Surrogate-model predictions

| crystal | functional | remark | result |
|---|---|---|---|
| Pm-3m Ni<sub>3</sub>Si(110)/Fd-3m ZnGa<sub>2</sub>O<sub>4</sub>(110) | ML-predicted r²SCAN+rVV10 | this method failed a lab check: work of separation | ideal work of separation (W<sub>sep</sub>) 1.97 J/m2 |
| I4/mmm Pt<sub>2</sub>Si(101)/P6<sub>3</sub>/mcm Y<sub>5</sub>Si<sub>3</sub>(10-10) | ML-predicted r²SCAN+rVV10 | - | ideal work of separation (W<sub>sep</sub>) 3.32 J/m2 |
| R-3m PtCoO<sub>2</sub>(0001)/Pm-3n Nb<sub>3</sub>Sn(111) | ML-predicted r²SCAN+rVV10 | - | ideal work of separation (W<sub>sep</sub>) 5.86 J/m2 |
| Pm-3m VTc(110)/Pnma BaBr<sub>2</sub>(100) | ML-predicted r²SCAN+rVV10 | this method failed a lab check: work of separation | ideal work of separation (W<sub>sep</sub>) 0.81 J/m2 |
| R-3m NaLuS<sub>2</sub>(0001)/Pmn2<sub>1</sub> Cu<sub>2</sub>CdSiSe<sub>4</sub>(010) | ML-predicted r²SCAN+rVV10 | - | ideal work of separation (W<sub>sep</sub>) 0.36 J/m2 |
| Pnma IrSi(011)/Pnnm Pd<sub>2</sub>B(110) | ML-predicted r²SCAN+rVV10 | - | ideal work of separation (W<sub>sep</sub>) 2.55 J/m2 |
| P6/mmm YGa2(0001) on P213 PtAl(111) | ML-predicted r²SCAN+rVV10 | - | ideal work of separation (W<sub>sep</sub>) 4.15 J/m2 |
| P63/mmc SrIn2P2(0001) on C2/c CaGa4O7(110) | ML-predicted r²SCAN+rVV10 | - | ideal work of separation (W<sub>sep</sub>) 1.63 J/m2 |
| P2<sub>1</sub>/c Pt<sub>5</sub>Se<sub>4</sub>(001)/Fm-3m Pt(110) | ML-predicted r²SCAN+rVV10 | - | ideal work of separation (W<sub>sep</sub>) 2.53 J/m2 |
| P-3m1 SrMg<sub>2</sub>N<sub>2</sub>(0001)/C2/c ZnSiO<sub>3</sub>(110) | ML-predicted r²SCAN+rVV10 | - | ideal work of separation (W<sub>sep</sub>) 1.35 J/m2 |
| Pm-3m SrHg(111)/R-3m PdCoO<sub>2</sub>(01-12) | ML-predicted r²SCAN+rVV10 | - | ideal work of separation (W<sub>sep</sub>) 2.09 J/m2 |
| Fm-3m NaCl(100)/P2<sub>1</sub>/m Bi<sub>2</sub>In<sub>4</sub>S<sub>9</sub>(100) | ML-predicted r²SCAN+rVV10 | - | ideal work of separation (W<sub>sep</sub>) 0.2 J/m2 |
| F-43m ScPtSb(110)/I4/mmm Ba<sub>2</sub>PbO<sub>4</sub>(001) | ML-predicted r²SCAN+rVV10 | - | ideal work of separation (W<sub>sep</sub>) 1.98 J/m2 |
| P2<sub>1</sub>/c Pd<sub>7</sub>Se<sub>2</sub>(001)/P4/mmm FePt(001) | ML-predicted r²SCAN+rVV10 | - | ideal work of separation (W<sub>sep</sub>) 3.69 J/m2 |
| P4/mmm TiAl(101)/P-6m2 TaN(11-20) | ML-predicted r²SCAN+rVV10 | - | ideal work of separation (W<sub>sep</sub>) 4.48 J/m2 |
| P42/m PdS(101) on Fm-3m Mg2Ge(110) | ML-predicted r²SCAN+rVV10 | - | ideal work of separation (W<sub>sep</sub>) 1.68 J/m2 |
| Pbcn Mo<sub>2</sub>C(010)/Pnnm CrB<sub>4</sub>(001) | ML-predicted r²SCAN+rVV10 | - | ideal work of separation (W<sub>sep</sub>) 5.58 J/m2 |
| P3<sub>1</sub>21 IrGe<sub>4</sub>(10-11)/Pm-3m LaZn(110) | ML-predicted r²SCAN+rVV10 | - | ideal work of separation (W<sub>sep</sub>) 2.32 J/m2 |
| Pm-3n V<sub>3</sub>Sn(100)/I4/mmm Sr<sub>4</sub>As<sub>2</sub>O(001) | ML-predicted r²SCAN+rVV10 | this method failed a lab check: work of separation | ideal work of separation (W<sub>sep</sub>) 1.92 J/m2 |
| P-3m1 Ti<sub>2</sub>O(10-10)/Cmcm ScGe(111) | ML-predicted r²SCAN+rVV10 | - | ideal work of separation (W<sub>sep</sub>) 3.27 J/m2 |
| Pm-3m TiRe(110) on Fm-3m Rb2TeCl6(110) | ML-predicted r²SCAN+rVV10 | this method failed a lab check: work of separation | ideal work of separation (W<sub>sep</sub>) 1.79 J/m2 |
| I-42d AgGaS<sub>2</sub>(103)/Ibam SiSe<sub>2</sub>(100) | ML-predicted r²SCAN+rVV10 | - | ideal work of separation (W<sub>sep</sub>) 0.24 J/m2 |
| Fm-3m Au(110)/P4/mmm NbRu(111) | ML-predicted r²SCAN+rVV10 | - | ideal work of separation (W<sub>sep</sub>) 3.96 J/m2 |
| P2<sub>1</sub>/m MoTe<sub>2</sub>(001)/Pm-3m LuPd(100) | ML-predicted r²SCAN+rVV10 | - | ideal work of separation (W<sub>sep</sub>) 1.94 J/m2 |
| Pbca PdSe<sub>2</sub>(001)/I-42m Cu<sub>2</sub>ZnSiTe<sub>4</sub>(001) | ML-predicted r²SCAN+rVV10 | - | ideal work of separation (W<sub>sep</sub>) 0.56 J/m2 |
| interface between In(101) and ReB<sub>2</sub>(11−20) | ML-predicted r²SCAN+rVV10 | this method has passed no lab check, and failed one on pairs that react | separation work 2.57 J/m2 |
| P6/mmm LaGa<sub>2</sub>(10-12)/Fm-3m ScSe(100) | ML-predicted r²SCAN+rVV10 | - | ideal work of separation (W<sub>sep</sub>) 1.09 J/m2 |
| I4mm BaSrTi2O6(100) [perovskite (110)] on I-42m Cu2WS4(001) | ML-predicted r²SCAN+rVV10 | - | ideal work of separation (W<sub>sep</sub>) 0.34 J/m2 |
| I4/mmm Na4OI2(001) on P-3m1 BaMg2Sb2(10-11) | ML-predicted r²SCAN+rVV10 | - | ideal work of separation (W<sub>sep</sub>) 0.32 J/m2 |
| Pm-3m RuAl(111)/Cmcm VB(010) | ML-predicted r²SCAN+rVV10 | - | ideal work of separation (W<sub>sep</sub>) 5.54 J/m2 |
| P-3m1 BaMg<sub>2</sub>P<sub>2</sub>(0001)/P4<sub>2</sub>/nmc ZrO<sub>2</sub>(100) | ML-predicted r²SCAN+rVV10 | - | ideal work of separation (W<sub>sep</sub>) 1.69 J/m2 |
| Cmcm TaB(010)/F-43m CdS(110) | ML-predicted r²SCAN+rVV10 | this method failed a lab check: work of separation | ideal work of separation (W<sub>sep</sub>) 2.31 J/m2 |